Surrogate-model predictions

Formula & Method & Remark & Result \\
\hline
Al$_{3}$Sc(111) in contact with LiGaO$_{2}$(010) & ML-estimated r2SCAN+rVV10 & this method failed a lab check: a work of adhesion's change between two substrates & work of separation (WoS) 1.78 J m-2 \\
cubic VN(100)/4H SiC(11$\bar{2}$0) junction & ML-estimated r2SCAN+rVV10 & this method failed a lab check: work of separation & work of interfacial separation 2.03 J m-2 \\
fcc Au(100)/rhombohedral Ca$_{2}$PI(0001) junction & ML-estimated r2SCAN+rVV10 & this method failed a lab check: work of separation & work of interfacial separation 0.4 J m-2 \\
monoclinic HfTe$_{3}$(001)/NaCl-type ThGe(100) junction & ML-estimated r2SCAN+rVV10 & - & work of interfacial separation 1.03 J m-2 \\
monoclinic Y$_{2}$MoO$_{6}$(010)/monoclinic HfSe$_{3}$(001) junction & ML-estimated r2SCAN+rVV10 & - & work of interfacial separation 0.32 J m-2 \\
α-Zn$_{2}$SiO$_{4}$(11$\bar{2}$0)/trigonal Ge$_{2}$As$_{2}$Te$_{5}$(0001) junction & ML-estimated r2SCAN+rVV10 & - & work of interfacial separation 0.45 J m-2 \\
rhombohedral RbTmS$_{2}$(0001)/PbFCl-type LaSF(001) junction & ML-estimated r2SCAN+rVV10 & - & work of interfacial separation 0.23 J m-2 \\
Fm-3m SrO(100) on C2/c YNbO4(010) & ML-estimated r2SCAN+rVV10 & - & work of interfacial separation 0.7 J m-2 \\